Estimated by a model fitted to DFT

Q: What does estimated HSE06 give for Y on C's site next to interstitial C in 4H-SiC [P63mc] (remark: shallow levels aren't counted)?
A: The transition level above valence band (0/-1) is 2.47 eV.

Task: estimate the ML-HSE06 result for Fe on Al's site next to a vacancy of Al in wurtzite AlN [P63mc].
Answer: binding energy (positive if they attract) (between neutral defects) 0.27 eV

Q: What does ML-r2SCAN give for Mg_i in the 0 charge state in ZrO2 [P21/c] (monoclinic)?
A: The long-range migration barrier is 2.17 eV.

Task: estimate the ML-predicted HSE06 result for the nearest-neighbour pair of a single Sn atom replacing Si and the Sn-on-Si substitution in α-quartz SiO2 (remark: shallow levels aren't counted).
Answer: 0/-1 level relative to the VBM 5.94 eV